amorphous Zn-P-Ga-O (cation ratio Zn:P:Ga = 79:12:9) was studied in ML-DFT-r2SCAN (remark: a learned potential made the glass), where its static relative permittivity equals 11.1.